Calculated results with some random noise added

crystal	space group	system	method	remark	result
monoclinic HfO2	P21/c	La on Hf's site next to Ta on Hf's site	approximate DFT-HSE06	-	association energy for La_Hf[−1] + Ta_Hf[−1] -> (La_Hf–Ta_Hf)[−2] (positive = bound) 0.29 eV
diamond cubic elemental silicon	-	B substitutional neighboring a P substitutional	approximate DFT-HSE06	-	association energy for B_Si[−1] + P_Si[+1] -> (B_Si–P_Si)[0] (positive = bound) 0.27 eV
3C-carborundum	F-43m	Al substitutional on Si neighboring a N substitutional on C	approximate DFT-HSE06	Al_Si(0) may not be converged	association energy for neutral defects (positive = bound) 3.45 eV
C	Fd-3m	S on C's site next to interstitial H	approximate DFT-HSE06	-	association energy for E_F = E_v + E_g/2 (positive = bound) 3.31 eV
hafnium zirconate (HfZrO4)	Pc	H interstitial neighboring an O self-interstitial, an ordered alloy	approximate DFT-HSE06	-	association energy for H_i[+1] + O_i[0] -> (H_i–O_i)[+1] (positive = bound) -0.25 eV
α-Al2O3	R-3c	C on O's site next to Cl on O's site	approximate DFT-HSE06	-	association energy for E_F = E_v + E_g/2 (positive = bound) 0.98 eV
zinc-blende GaAs	F-43m	Cu on Ga's site next to In on Ga's site	approximate DFT-HSE06	-	association energy for p-type limit, E_F = E_v (positive = bound) -0.15 eV
2H-aluminium nitride	-	Sc substitutional on Al neighboring a vacancy on the Al sublattice	approximate DFT-HSE06	Sc_Al–v_Al can rearrange into a lower defect; v_Al can rearrange into a lower defect	association energy for Sc_Al[0] + V_Al[−2] -> (Sc_Al–V_Al)[−2] (positive = bound) 0.19 eV